The numbers that follow are not calculations or measurements: all are machine-learned estimates of what the specified method would give. Some random noise has been added.

Note on O at an interstitial site adjacent to a Sr substitutional on Ga (O_i–Sr_Ga) in GaAs: pair binding energy for neutral pair from neutral constituents (positive if bound) with ML-DFT-HSE06 is 1.1 eV.
The ML-DFT-r2SCAN functional places the interface segregation energy for the Zn-on-Si substitution at the plane of contact between PdIn (CsCl type) and SiGe(001) (remark: an idealized interface) at -1.0 eV.
The short answer is that the ML-DFT-HSE06 binding energy of the added interstitial for diamond cubic Si (Fd-3m) containing interstitial Au attached to the vacancy-dopant cluster AlV (remark: all defects neutral) is 4.9 eV.
Modelling a nearest-neighbor $\mathrm{Ta_{In}}$–$\mathrm{Mo_{i}}$ pair in ZB InP with ML-DFT-HSE06, one finds that the binding energy E$_b$ (neutral pair from neutral constituents, energy released on pairing) is 1.44 eV.
The ML-DFT-HSE06 result for the binding energy (positive if they attract) (between neutral defects) of the P_Ge–Pt_i pair in zinc blende SiGe (No. 216, ordered alloy structure) is 0.7 eV.
Our ML-DFT-HSE06 estimate of the binding energy of the complex (neutral pair from neutral constituents, positive if bound) for a defect pair of a scandium dopant on a silicon site and a chlorine interstitial defect in tetragonal HfSiO₄ (I4₁/amd) is 2.90 eV.
For the relaxed interfacial work of separation of Au(001) deposited over 0.56 ML of F on rhombohedral MoB2-type MoB$_2$(10-14) (remark: not checked against measurements), ML-DFT-r2SCAN yields 0.3 J m-2.
The ML-DFT-r2SCAN prediction for the interface segregation energy (referenced to the dopant inside the semiconductor, negative if the best interface site attracts it) of Li on Ge(111) with Ta at an interstitial site at the interface (remark: an idealized interface) is -2.47 eV.
Entry for the complex formed by a strontium monovacancy and sulfur replacing oxygen in antiferrodistortive strontium titanate: ML-DFT-HSE06 binding energy (positive if they attract) (between neutral defects) = 0.5 eV.
[ML-DFT-HSE06] The binding energy (neutral pair from neutral constituents, isolated defects minus complex) for a complex of a Ti interstitial defect and a Nb interstitial defect in carbon (Fd$\bar{3}$m) is 6.0 eV.
The binding energy (positive if they attract) (between neutral defects) that ML-DFT-HSE06 assigns to a defect pair of a Na interstitial defect and an Au interstitial defect in gallium(III) antimonide (GaSb) is about 0.9 eV.
Note on S on Se's site next to Si on Se's site in zinc-blende ZnSe (F-43m): binding energy of the complex (neutral defects, positive = bound) with ML-DFT-HSE06 is about 0.24 eV.
